Output of a DFT surrogate (not first-principles results):

We ran ML-DFT-r2SCAN on Li$_{3}$O$_{12}$Ti$_{4}$ in P1 (remark: without LO-TO splitting) and found that its highest phonon wavenumber at q = 0 (without LO–TO splitting) is 1139 1/cm.
We ran ML-r2SCAN with HSE06 band edges on a Ba-on-Cs substitution in Cs$_{2}$MgSn in Cmcm (at the allowed chemical potentials that minimize its formation energy) (remark: further charges may be stable) and found that its formation energy with the Fermi level at midgap is 0.13 eV.
We ran ML-HSE06 with spin–orbit coupling on the Al$_{0.9375}$Ga$_{0.0625}$As$_{0.9375}$P$_{0.0625}$/Al$_{0.9375}$Ga$_{0.0625}$As$_{0.8125}$P$_{0.1875}$ heterojunction (substrate: GaAs(001)) (remark: this method failed a lab check) and found that its conduction band offset ΔE$_{c}$ (positive if lower in Al$_{0.9375}$Ga$_{0.0625}$As$_{0.9375}$P$_{0.0625}$) is -0.07 eV.
When the (130) Al$_{3}$NbSc surface in Cmcm is calculated with ML-DFT-r2SCAN, the WF is 4.15 eV.
We ran ML-r2SCAN+rVV10 on a stack of two Ta$_{2}$LiS$_{4}$ monolayers (remark: this method failed a lab check) and found that its work of adhesion (W$_{ad}$) is 0.391 J/m².
When a film of Cu$_{2}$GeTe$_{3}$(010) [Imm2] on TiO$_{2}$(101) [I4$_{1}$/amd] is calculated with ML-r2SCAN+rVV10 with HSE06 band edges (remark: this method failed a lab check), the barrier height Φ$_{Bn}$ is 0.22 eV.
We ran ML-DFT-r2SCAN on P$_{7}$Pm$_{3}$Rh$_{20}$ in R-3m and found that its formation enthalpy is -0.81 eV/atom.
When the (112) tetragonal pentavanadium trisilicide surface is calculated with ML-DFT-PBEsol, the surface energy is 2.73 J/m².
We ran ML-DFT-r2SCAN on the (101) Bi$_{2}$Na$_{3}$O$_{12}$V$_{3}$ surface in C2/c and found that its E$_{vac}$ − E$_{VBM}$ is 6.09 eV.
When the PbTiO$_{3}$/PbTi$_{0.25}$Ge$_{0.75}$O$_{3}$ heterojunction (substrate: SrTiO$_{3}$(001)) is calculated with an ML model of a dielectric-dependent hybrid with spin–orbit coupling (remark: this method failed a lab check), the valence band offset ΔE$_{v}$ (positive if lower in PbTi$_{0.25}$Ge$_{0.75}$O$_{3}$) is 0.20 eV.
When NiAl(110) on WO3(001) (monoclinic tungsten trioxide structure) is calculated with ML-r2SCAN+rVV10 with HSE06 band edges, the barrier height Φ$_{Bn}$ is 0.07 eV.
We ran ML-r2SCAN+rVV10 on amorphous Se$_{52}$Sb$_{29}$S$_{19}$ (remark: a learned potential made the glass) and found that its density ρ is 4.69 g/cm³.